# Approximate values from a learned model for known or invented materials

| compound | theory | remark | n-type barrier height [eV] |
|---|---|---|---|
| C49 ZrSi2(021)/orthorhombic BaTiO3(010) contact | ML-r2SCAN+rVV10 with HSE06 band edges | this method failed a lab check | 0.1 |
| tetragonal Hf2Si(001)/rhombohedral Ca2PI(10-14) contact, coincidence cell 4 | ML-r2SCAN+rVV10 with HSE06 band edges | this method failed a lab check | 0.2 |
| hexagonal TaB2(0001)/hexagonal CdSe(0001)A contact | ML-r2SCAN+rVV10 with HSE06 band edges | this method failed a lab check | -0.1 |
| hexagonal Pm(0001)/cubic CaO(100) contact | ML-r2SCAN+rVV10 with HSE06 band edges | this method failed a lab check; 4f levels left out | 0.9 |
| cubic Pd3Sn(110)/monoclinic Cu2GeSe3(010) contact | ML-r2SCAN+rVV10 with HSE06 band edges | this method failed a lab check | 0.0 |
| CsCl-type LiTl(110)/monoclinic Ta2O5(100) contact | ML-r2SCAN+rVV10 with HSE06 band edges | this method failed a lab check | 0.3 |
| Cmce CoGe2(110) on C2/c MgGeO3(110) | ML-r2SCAN+rVV10 with HSE06 band edges | this method failed a lab check | 0.5 |
| FeB-type ZrGe(010)/cubic SrO(100) contact, coincidence cell 2 | ML-r2SCAN+rVV10 with HSE06 band edges | this method failed a lab check | 1.1 |
| orthorhombic perovskite SrRuO3(010)/cubic GeTe(100) contact | ML-r2SCAN+rVV10 with HSE06 band edges | this method failed a lab check | 0.4 |
| trigonal PtSe2(0001)/cubic MgSe(100) contact, coincidence cell 2 | ML-r2SCAN+rVV10 with HSE06 band edges | this method failed a lab check | 1.9 |
| α-Ta(100)/monoclinic LaTaO4(001) contact | ML-r2SCAN+rVV10 with HSE06 band edges | this method failed a lab check | 0.8 |
| bcc K(111)/cubic SrTiO3(110) contact | ML-r2SCAN+rVV10 with HSE06 band edges | this method failed a lab check | 0.1 |
| monoclinic TiO(20-1)/monoclinic Zn2V2O7(111) contact | ML-r2SCAN+rVV10 with HSE06 band edges | this method failed a lab check | 0.3 |
| TiSi2(001) [Fddd]/tetragonal Cu2ZnGeSe4(101) contact | ML-r2SCAN+rVV10 with HSE06 band edges | this method failed a lab check | 0.2 |
| L21 Co2MnGe(100)/orthorhombic Sr2Si(001) contact | ML-r2SCAN+rVV10 with HSE06 band edges | this method failed a lab check | 0.4 |
| P6322 Ni3N(10-11) on Cmcm CaSO4(100) | ML-r2SCAN+rVV10 with HSE06 band edges | this method failed a lab check | 3.6 |
| Pnma IrGe(001) on Cmcm BaPdS2(110) | ML-r2SCAN+rVV10 with HSE06 band edges | this method failed a lab check | 0.1 |
| fcc Cu(110)/enargite Cu3AsS4(010) contact | ML-r2SCAN+rVV10 with HSE06 band edges | this method failed a lab check | 0.4 |
| cubic RhSi(110)/TiO2(101) [I4_1/amd] contact | ML-r2SCAN+rVV10 with HSE06 band edges | this method failed a lab check | 0.1 |
| Pm-3m TaIr3(100) on F-43m ZnSe(110) | ML-r2SCAN+rVV10 with HSE06 band edges | this method failed a lab check | 0.6 |
| rhombohedral Ni3Se2(01-12)/cubic Rb2Se(111) contact | ML-r2SCAN+rVV10 with HSE06 band edges | this method failed a lab check | 2.0 |
| P63/mmc Ti(0001) on R-3m Bi2Te3(0001) | ML-r2SCAN+rVV10 with HSE06 band edges | this method failed a lab check | -0.7 |
| hexagonal Nb3S4(10-10)/palmierite-type Ba3P2O8(0001) contact | ML-r2SCAN+rVV10 with HSE06 band edges | this method failed a lab check | 3.0 |
| NaCl-type TbTe(100)/scheelite-type CaZnF4(112) contact | ML-r2SCAN+rVV10 with HSE06 band edges | this method failed a lab check; 4f levels left out | 0.8 |
| cubic SrHg(110)/trigonal Te(10-10) contact | ML-r2SCAN+rVV10 with HSE06 band edges | this method failed a lab check | 0.2 |
| P6222 NbGe2(0001) on P21/c BaO2H2(001) | ML-r2SCAN+rVV10 with HSE06 band edges | this method failed a lab check | 2.3 |
| hexagonal Ru(10-11)/trigonal GaPO4(10-10) contact, coincidence cell 2 | ML-r2SCAN+rVV10 with HSE06 band edges | this method failed a lab check | 0.9 |
| α2-Ti3Al(0001)/cubic La2Hf2O7(110) contact | ML-r2SCAN+rVV10 with HSE06 band edges | this method failed a lab check | 1.7 |
| C15 MgCu2(111)/trigonal Ge2Sb2Te5(0001) contact | ML-r2SCAN+rVV10 with HSE06 band edges | this method failed a lab check | 0.0 |
| bcc Nb(110)/tetragonal BaTiO3(100) contact | ML-r2SCAN+rVV10 with HSE06 band edges | this method failed a lab check | 0.2 |
| cubic LiZn(111)/double perovskite Ca3WO6(010) contact | ML-r2SCAN+rVV10 with HSE06 band edges | this method failed a lab check | 0.5 |
| orthorhombic TiSi(210)/cubic GaSb(110) contact | ML-r2SCAN+rVV10 with HSE06 band edges | this method failed a lab check | 0.4 |